Surrogate-model predictions

{"formula": "tetragonal Pt3Ge(101)/monoclinic bismuth oxide (010)", "xc": "estimated r2SCAN+rVV10", "remark": "this method failed a lab check: work of separation", "W_sep [J m⁻²]": 0.72}
{"formula": "Pnma NdGaO3(001) on I4mm BaSrTi2O6(100) [perovskite (110)]", "xc": "estimated r2SCAN+rVV10", "W_sep [J m⁻²]": 2.93}
{"formula": "bismuth(0001) on a calcium stannate (001) substrate", "xc": "estimated r2SCAN+rVV10", "remark": "this method failed a lab check: a work of adhesion's change between two substrates", "W_sep [J m⁻²]": 0.47}
{"formula": "tetragonal niobium phosphide (103)/tetragonal dititanium nitride (111)", "xc": "estimated r2SCAN+rVV10", "W_sep [J m⁻²]": 3.68}
{"formula": "cubic HfW2(100)/orthorhombic scandium(III) sulfide (001)", "xc": "estimated r2SCAN+rVV10", "remark": "this method failed a lab check: work of separation", "W_sep [J m⁻²]": 2.31}
{"formula": "bcc niobium(110)/cubic manganese sulfide (100)", "xc": "estimated r2SCAN+rVV10", "remark": "this method failed a lab check: work of separation", "W_sep [J m⁻²]": 2.21}
{"formula": "orthorhombic Ag3Sn(001)/tetragonal niobium phosphide (001)", "xc": "estimated r2SCAN+rVV10", "W_sep [J m⁻²]": 2.89}
{"formula": "cubic dysprosium dihydride (111)/NaTl-type LiGa(100)", "xc": "estimated r2SCAN+rVV10", "W_sep [J m⁻²]": 1.4}
{"formula": "I-42m V3S(100) on Im-3m W(100)", "xc": "estimated r2SCAN+rVV10", "W_sep [J m⁻²]": 5.56}
{"formula": "orthorhombic silicon disulfide (100)/orthorhombic barium germanate (001)", "xc": "estimated r2SCAN+rVV10", "W_sep [J m⁻²]": 0.2}
{"formula": "orthorhombic iron monoboride (001)/cubic ZrIr3(100)", "xc": "estimated r2SCAN+rVV10", "W_sep [J m⁻²]": 5.35}
{"formula": "P63/mmc V2AlC(0001) on P6/mmm YCu5(0001)", "xc": "estimated r2SCAN+rVV10", "W_sep [J m⁻²]": 4.55}
{"formula": "C49 zirconium disilicide (021)/rhombohedral RbNdS2(10-14)", "xc": "estimated r2SCAN+rVV10", "remark": "this method failed a lab check: work of separation", "W_sep [J m⁻²]": 0.58}
{"formula": "antiperovskite Ti3AlN(110)/tetragonal pentamolybdenum trisilicide (110)", "xc": "estimated r2SCAN+rVV10", "W_sep [J m⁻²]": 4.26}
{"formula": "cubic iron(110)/ε-GaSe(0001)", "xc": "estimated r2SCAN+rVV10", "remark": "this method failed a lab check: work of separation", "W_sep [J m⁻²]": 0.82}
{"formula": "monoclinic Ni3Sn4(001)/bcc tantalum(100)", "xc": "estimated r2SCAN+rVV10", "W_sep [J m⁻²]": 3.48}
{"formula": "Pm-3m ScPd3(111) on Fm-3m DyH2(111)", "xc": "estimated r2SCAN+rVV10", "W_sep [J m⁻²]": 2.38}
{"formula": "cubic barium selenide (100)/orthorhombic dicalcium silicide (100)", "xc": "estimated r2SCAN+rVV10", "W_sep [J m⁻²]": 0.91}
{"formula": "I-4 ZnGa2S4(100) on R-3c Ga2O3(01-12)", "xc": "estimated r2SCAN+rVV10", "W_sep [J m⁻²]": 0.38}
{"formula": "P212121 BaGeO3(001) on Pmn21 Te2SO7(110)", "xc": "estimated r2SCAN+rVV10", "W_sep [J m⁻²]": 0.79}
{"formula": "cubic TaIr3(110)/tetragonal V3B2(100)", "xc": "estimated r2SCAN+rVV10", "W_sep [J m⁻²]": 5.97}
{"formula": "P-62m TaN(10-10) on Pnma SrCO3(001)", "xc": "estimated r2SCAN+rVV10", "remark": "this method failed a lab check: work of separation", "W_sep [J m⁻²]": 2.18}
{"formula": "C2/m TaSb2(10-1) on Pnma Sr2Si(100)", "xc": "estimated r2SCAN+rVV10", "remark": "this method failed a lab check: work of separation", "W_sep [J m⁻²]": 1.4}
{"formula": "Pm-3m VRh3(110) on P42/mnm TaO2(110)", "xc": "estimated r2SCAN+rVV10", "W_sep [J m⁻²]": 2.45}